Calculated results with some random noise added

{"formula": "monoclinic Ga2O3", "case": "C on O's site next to Sn on Ga's site", "xc": "approximate HSE06", "Fermi-level-dependent binding energy at the conduction band's bottom [eV]": 1.44}
{"formula": "4H-SiC", "case": "S in place of one C atom beside substitutional P on the C sublattice", "xc": "approximate HSE06", "association energy for P_C(+1) + S_C(+2) → P_C–S_C(+3) [eV]": -1.07}
{"formula": "m-HfO2", "case": "Lu on Hf's site next to interstitial Li", "xc": "approximate HSE06", "association energy for Lu_Hf(0) + Li_i(+1) → Lu_Hf–Li_i(+1) [eV]": 0.12}
{"formula": "rutile TiO2", "case": "nearest-neighbor pair of interstitial H and Al at a Ti site", "xc": "approximate HSE06", "remark": "sensitive to the host's soft mode", "binding energy for Al_Ti(-1) + H_i(0) → Al_Ti–H_i(-1) [eV]": 0}
{"formula": "HfZrO4", "sg": "Pc", "case": "Sc_Hf-Sr_Hf complex, an ordered alloy", "xc": "approximate HSE06", "binding energy for Sc_Hf(0) + Sr_Hf(0) → Sc_Hf–Sr_Hf(0) [eV]": 0.55}
{"formula": "wurtzite GaN", "case": "C_Ga-Sc_Ga pair", "xc": "approximate HSE06", "binding energy evaluated at the valence band's top [eV]": 0.98}
{"formula": "InGaZnO4", "sg": "P2/m", "case": "1NN complex of Mg on the Zn sublattice with an interstitial O atom, an ordered alloy", "xc": "approximate HSE06", "binding energy of the complex formed via Mg_Zn(0) + O_i(-2) → Mg_Zn–O_i(-2) [eV]": 0.22}
{"formula": "SiGe, ordered as zinc blende (the real alloy is random)", "case": "nearest-neighbour pair of the V_Ge defect and the Sb_Si substitutional defect", "xc": "approximate HSE06", "remark": "Sb_Si–v_Ge(-1) can rearrange into a lower defect; Sb_Si–v_Ge can rearrange into a lower defect; v_Ge(-2) can rearrange into a lower defect", "charge-conserving binding energy for Sb_Si(+1) + v_Ge(-2) → Sb_Si–v_Ge(-1) [eV]": 1.76}
{"formula": "monoclinic ZrO2", "sg": "P21/c", "case": "single Ga atom replacing Zr and substitutional Hf on the Zr site side by side", "xc": "approximate HSE06", "binding energy (positive if they attract) (Fermi level at the conduction band's bottom) [eV]": 0.04}